Crystal; Space group; Method; Result
cubic Co21Ni2B6; Fm-3m, no. 225; ML-DFT-r2SCAN; orientation-averaged linear expansion coefficient α(300 K) 11.3 ×10⁻⁶ K⁻¹
hexagonal HoVSi4Ir7Rh4; P-6m2, no. 187; ML-r2SCAN, quasi-harmonic to first order; average linear CTE at 300 K (r2SCAN) 7.3 ×10⁻⁶ K⁻¹
Ta3Nb2B6; Amm2; ML-r2SCAN, quasi-harmonic to first order; average linear CTE at 300 K (r2SCAN) 5.2 ×10⁻⁶ K⁻¹
orthorhombic Pd3Cd2O8; Fdd2, no. 43; ML-r2SCAN, quasi-harmonic to first order; average linear CTE at 300 K (r2SCAN) 6.0 ×10⁻⁶ K⁻¹
rhombohedral Sr3As2O8; R-3m, no. 166; ML-DFT-r2SCAN; orientation-averaged linear expansion coefficient α(300 K) 15.9 ×10⁻⁶ K⁻¹
V3Ir; Pm-3m; ML-DFT-r2SCAN; orientation-averaged linear expansion coefficient α(300 K) 6.4 ×10⁻⁶ K⁻¹
triclinic C16H14N2NiO5; P-1, no. 2; ML-r2SCAN, quasi-harmonic to first order; average linear CTE at 300 K (r2SCAN) 15.3 ×10⁻⁶ K⁻¹
triclinic ordered Ba5Ga2Sb4.5P1.5; P-1, no. 2; ML-r2SCAN+rVV10, quasi-harmonic to first order; average linear CTE at 300 K (r2SCAN) 13.5 ×10⁻⁶ K⁻¹
trigonal Ti7HfTeS14; P-3m1, no. 164; ML-r2SCAN+rVV10; orientation-averaged linear expansion coefficient α(300 K) 15.3 ×10⁻⁶ K⁻¹
rhombohedral Si5O25V6; R-3, no. 148; ML-DFT-r2SCAN; orientation-averaged linear expansion coefficient α(300 K) 7.6 ×10⁻⁶ K⁻¹
monoclinic Ca3Zn3InSbPt; P2, no. 3; ML-r2SCAN, quasi-harmonic to first order; average linear CTE at 300 K (r2SCAN) 16.6 ×10⁻⁶ K⁻¹
trigonal H16C40I7ClO12; P-3m1, no. 164; ML-DFT-r2SCAN; orientation-averaged linear expansion coefficient α(300 K) 11.4 ×10⁻⁶ K⁻¹